LiGdAlAgO4 (P2/m) | ML-r2SCAN | gap slope with pressure: 15 meV/GPa
Sr2C2S (R-3m) | ML-r²SCAN+rVV10 | gap slope with pressure: -32 meV/GPa
CoSbO4 (I41md) | ML-r²SCAN+U | gap slope with pressure: 7 meV/GPa
Li2V9GaO16 (P3m1) | ML-r²SCAN+U | gap slope with pressure: -9 meV/GPa
Sr2SiS4 (P21/m) | ML-r2SCAN | gap slope with pressure: -35 meV/GPa
LaBiO3 (C2/c) | ML-r2SCAN | gap slope with pressure: -57 meV/GPa
AgMgAsS3 (P213) | ML-r2SCAN | gap slope with pressure: -48 meV/GPa
Si2Sn2MoWO14 (P-1) | ML-r²SCAN+rVV10 | gap slope with pressure: 13 meV/GPa
Ni4H12OsNS5 (Cc) | ML-r²SCAN+rVV10 | gap slope with pressure: -28 meV/GPa
BiAl3O6 (P21/c) | ML-r2SCAN | gap slope with pressure: 9 meV/GPa
Mn4OF6 (P212121) | ML-r2SCAN | gap slope with pressure: 5 meV/GPa
KNa3Sn2O6 (C2/c) | ML-r2SCAN | gap slope with pressure: 67 meV/GPa
TiV15O24 (P1) | ML-r²SCAN+U | gap slope with pressure: -7 meV/GPa
Tb3CoPb9W3O33 (C222) | ML-r2SCAN (remark: 4f levels left out) | gap slope with pressure: 18 meV/GPa
YScNb4Se2S20 (Pc) | ML-r²SCAN+rVV10 | gap slope with pressure: -50 meV/GPa
VIr4F12 (C2/m) | ML-r²SCAN+U | gap slope with pressure: 2 meV/GPa
Se14H28Cu2O20 (P-1) | ML-r²SCAN+rVV10 | gap slope with pressure: -13 meV/GPa
Co3Fe7SbO16 (P63mc) | ML-r²SCAN+U | gap slope with pressure: -17 meV/GPa
Ca3Co2Ge4O14 (Cm) | ML-r²SCAN+U | gap slope with pressure: 9 meV/GPa
KIn5S8 (C2/m) | ML-r2SCAN | gap slope with pressure: 77 meV/GPa
In(CN2)F (Cmmm) | ML-r2SCAN | gap slope with pressure: 35 meV/GPa
Co(C10H8P2)(C2O4) (C2) | ML-r²SCAN+rVV10 | gap slope with pressure: -57 meV/GPa
NbSn2SbF14 (P21/m) | ML-r²SCAN+rVV10 | gap slope with pressure: -135 meV/GPa